Estimates for ideal, clean interfaces

Within ML-predicted r²SCAN+rVV10, tetragonal Mo<sub>2</sub>N(101) on cubic TiC(100) is found to have a W<sub>sep</sub> of 4 J m-2.